Within ML-r²SCAN+rVV10, the Tl2Sn2Se3(22-1) surface in C2/c, No. 15 is found to have an E_surf of 0.3 J m-2.
the Mn2CrAsO6(10-11) surface in R32, No. 155 was studied in ML-r²SCAN+U, where its E_surf equals 1.1 J m-2.
the TaNiIrGa(110) surface in I-4m2, No. 119 was studied in ML-r²SCAN, where its E_surf equals 2.2 J m-2.
The (100) surface of Ag2SnTe3 in C2/m was studied in ML-r²SCAN+rVV10, where its E_surf equals 0.3 J m-2.
the rocksalt neodymium bismuthide(331) surface was studied in ML-r²SCAN+rVV10, where its E_surf equals 1.0 J m-2.
Within ML-r²SCAN+rVV10, a (1-10) slab of Cs3(Bi2O2Er10)(BiEr6) in P-1, No. 2 is found to have an E_surf of 0.5 J m-2.
Within ML-r²SCAN+D4, the ZrTeSe(0001) surface in P3m1, No. 156 is found to have an E_surf of 0.1 J m-2.
the Fe2Pd5Au2(13-2) surface in C2/m, No. 12 was studied in ML-r²SCAN, where its E_surf equals 1.4 J m-2.
Within ML-r²SCAN, the CaCd4(105) surface in Imma, No. 74 is found to have an E_surf of 0.7 J m-2.
Within ML-r²SCAN+rVV10, the Mo3Sb4AsBi2(112) surface in I4/mmm, No. 139 is found to have an E_surf of 1.1 J m-2.
Within ML-r²SCAN+rVV10, the K4Ti2Si3Te8Au(110) surface in C222, No. 21 is found to have an E_surf of 0.3 J m-2.
Within ML-r²SCAN, the (40-1) surface of V8PdTc2 in C2/m is found to have an E_surf of 3.0 J m-2.